Surrogate-model predictions

Within ML-predicted r2SCAN+rVV10, a film of FeS₂ (100) on Sr₂TiO₄ (001) is found to have a work of separation of 0.77 J/m².
a film of Pt₂Si (112) on Cu₃VSe₄ (110) was studied in ML-predicted r2SCAN+rVV10 (remark: this method failed a lab check: work of separation), where its work of separation equals 1.23 J/m².
a film of LiC (101) on TbAsO₄ (100) was studied in ML-predicted r2SCAN+rVV10, where its work of separation equals 0.63 J/m².
a film of SiTe₂ (0001) on HoS (100) was studied in ML-predicted r2SCAN+rVV10, where its work of separation equals 1.01 J/m².
Within ML-predicted r2SCAN+rVV10, a film of Ag (100) on Pd (100) is found to have a work of separation of 3.06 J/m².
Within ML-predicted r2SCAN+rVV10, a film of YbIn (100) on RbAlF₄ (111) (remark: this method failed a lab check: work of separation) is found to have a work of separation of 0.79 J/m².
Within ML-predicted r2SCAN+rVV10, a film of HfC (100) on BaH₂ (001) (remark: this method failed a lab check: work of separation) is found to have a work of separation of 0.84 J/m².
Within ML-predicted r2SCAN+rVV10, R-3m As(0001) on I4/mmm HfH2(101) is found to have a work of separation of 1.13 J/m².
Within ML-predicted r2SCAN+rVV10, Fd-3m LaRh2(100) on Pm-3m HoMg(110) is found to have a work of separation of 3 J/m².
Within ML-predicted r2SCAN+rVV10, In (101) on a Ti-terminated Ti₂SnC (0001) substrate (remark: this method has passed no lab check, and failed one on pairs that react) is found to have a work of separation of 3.13 J/m².
a film of InSiTe₃ (0001) on AgScSe₂ (0001) was studied in ML-predicted r2SCAN+rVV10, where its work of separation equals 0.74 J/m².
a film of VB₂ (10-12) on YAg (100) was studied in ML-predicted r2SCAN+rVV10, where its work of separation equals 3.68 J/m².
a film of TiSi₂ (010) (Cmcm) on Co₂MnAl (100) was studied in ML-predicted r2SCAN+rVV10, where its work of separation equals 4.13 J/m².
Within ML-predicted r2SCAN+rVV10, a film of Ag₂F (10-10) on MgTe (10-10) (remark: this method failed a lab check: work of separation) is found to have a work of separation of 1.15 J/m².
a film of ScSi (111) on TiTe₂ (0001) was studied in ML-predicted r2SCAN+rVV10, where its work of separation equals 0.84 J/m².
Within ML-predicted r2SCAN+rVV10, P-3m1 La2O3(0001) on P-3m1 Ho2O2Se(0001) is found to have a work of separation of 1.99 J/m².
Within ML-predicted r2SCAN+rVV10, a film of MnF₂ (110) on Ag₂O (110) is found to have a work of separation of 0.7 J/m².
Within ML-predicted r2SCAN+rVV10, a film of NiSi₂ (111) on MgGeO₃ (11-1) (remark: this method failed a lab check: work of separation) is found to have a work of separation of 1.43 J/m².
P4/mmm PdHg(101) on Pbcn W2C(010) was studied in ML-predicted r2SCAN+rVV10, where its work of separation equals 2.99 J/m².
Within ML-predicted r2SCAN+rVV10, a film of Ni (111) on Hf₂S (10-10) is found to have a work of separation of 3.24 J/m².
Within ML-predicted r2SCAN+rVV10, a film of TaP (001) on NbGe₂ (10-10) is found to have a work of separation of 4.27 J/m².
Within ML-predicted r2SCAN+rVV10, a film of Zr₃AlN (021) on V₃B₄ (001) is found to have a work of separation of 4.59 J/m².
P63/mcm Zr5Si3(10-10) on R-3m Ti5Al2C3(0001) was studied in ML-predicted r2SCAN+rVV10, where its work of separation equals 4.05 J/m².
Within ML-predicted r2SCAN+rVV10, Pm-3m YZn(110) on Ia-3 AgSbF6(110) (remark: this method failed a lab check: work of separation) is found to have a work of separation of 4.62 J/m².
Within ML-predicted r2SCAN+rVV10, R-3m Bi2Se3(0001) on F-43m AlAs(111)B is found to have a work of separation of 0.34 J/m².
a film of Fe (110) on Ba₄As₂O (001) was studied in ML-predicted r2SCAN+rVV10 (remark: this method failed a lab check: work of separation), where its work of separation equals 1.37 J/m².
Pm-3m Cu3Au(100) on I4/mmm TiAl3(112) was studied in ML-predicted r2SCAN+rVV10, where its work of separation equals 3.67 J/m².
Within ML-predicted r2SCAN+rVV10, a film of ScPt (111) on Ga₂Te₅ (100) (remark: this method failed a lab check: work of separation) is found to have a work of separation of 2.05 J/m².
a film of TbMg (100) on Sn (100) was studied in ML-predicted r2SCAN+rVV10, where its work of separation equals 2.41 J/m².
Within ML-predicted r2SCAN+rVV10, Fe (110) on a VC (001) substrate (remark: this method has passed no lab check, and failed one on pairs that react) is found to have a work of separation of 3.73 J/m².
a film of HfMo₂ (111) on Ta₂N (0001) was studied in ML-predicted r2SCAN+rVV10, where its work of separation equals 6.75 J/m².
Within ML-predicted r2SCAN+rVV10, I41/amd Sn(100) on Pm-3m YPd3(111) is found to have a work of separation of 2.33 J/m².